These calculated values have been blurred a little, so none is exact

Compound & Symmetry & System & Method & Remark & Result \\
\hline
h-boron nitride & - & magnesium-on-boron substitution & approximate hybrid DFT (HSE06) & - & transition level above valence band (+1/0) 0.41 eV \\
monoclinic hafnium(IV) oxide & P2$_{1}$/c, #14 & lanthanum-on-hafnium substitution complexed with a calcium-on-hafnium substitution & approximate hybrid DFT (HSE06) & the host may rearrange around Ca_Hf–La_Hf(0); the host may rearrange around Ca_Hf–La_Hf(-1) & transition level above valence band (0/-1) 0.94 eV \\
monoclinic zirconium(IV) oxide & P2$_{1}$/c, #14 & fluorine-on-oxygen substitution complexed with a chlorine-on-oxygen substitution & approximate hybrid DFT (HSE06) & - & transition level above valence band (+4/+2) 0.74 eV \\
4H-carborundum & - & carbon vacancy complexed with an arsenic-on-silicon substitution & approximate hybrid DFT (HSE06) & - & transition level above valence band (0/-1) 2.78 eV \\
C & Fd-3m & Ge on C's site next to a vacancy of C & approximate hybrid DFT (HSE06) & - & transition level above valence band (-1/-2) 2.59 eV \\
argutite (germanium(IV) oxide) & - & nitrogen-on-oxygen substitution complexed with a nitrogen-on-oxygen substitution & approximate hybrid DFT (HSE06) & - & transition level above valence band (+2/0) 1.18 eV \\
α-quartz silicon(IV) oxide & - & tin-on-silicon substitution complexed with a germanium-on-silicon substitution & approximate hybrid DFT (HSE06) & - & transition level above valence band (0/-1) 5.66 eV \\
anatase titanium(IV) oxide & - & yttrium-on-titanium substitution complexed with an yttrium-on-titanium substitution & approximate hybrid DFT (HSE06) & - & transition level above valence band (-1/-2) 1.32 eV \\
β-trisilicon tetranitride & - & hafnium-on-silicon substitution complexed with a carbon-on-silicon substitution & approximate hybrid DFT (HSE06) & - & transition level above valence band (0/-1) 3.33 eV \\
bixbyite diindium trioxide & Ia$\bar{3}$, #206 & silicon-on-indium substitution complexed with a carbon-on-oxygen substitution & approximate hybrid DFT (HSE06) & the host may rearrange around C_O–Si_In(+7); C_O–Si_In(+7) may not be converged; C_O–Si_In(+5) has rearranged away from the named sites; C_O–Si_In(+5) may not be converged & transition level above valence band (+7/+5) 0.95 eV \\
InGaZnO$_{4}$ (indium gallium zinc oxide) & P2/m, #10 & tin-on-indium substitution complexed with a lithium-on-zinc substitution, an ordered alloy & approximate hybrid DFT (HSE06) & - & transition level above valence band (+2/+1) 0.73 eV \\
wurtzite gallium mononitride & - & iron-on-gallium substitution complexed with a carbon-on-nitrogen substitution & approximate hybrid DFT (HSE06) & - & transition level above valence band (0/-1) 2.12 eV \\
monoclinic gallium sesquioxide & - & native oxygen interstitial complexed with interstitial hydrogen & approximate hybrid DFT (HSE06) & - & transition level above valence band (+2/+1) 0.81 eV \\
HfSiO4 & I41/amd & Ti on Hf's site next to a vacancy of Hf & approximate hybrid DFT (HSE06) & - & transition level above valence band (0/-2) 1.47 eV \\
ordered Hf$_{0.5}$Zr$_{0.5}$O$_{2}$ & Pc, #7 & gallium-on-hafnium substitution complexed with a fluorine-on-oxygen substitution, an ordered alloy & approximate hybrid DFT (HSE06) & - & transition level above valence band (+1/0) 0.2 eV \\
α-germanium & - & vacancy & approximate hybrid DFT (HSE06) & - & transition level above valence band (-1/-2) 0.15 eV \\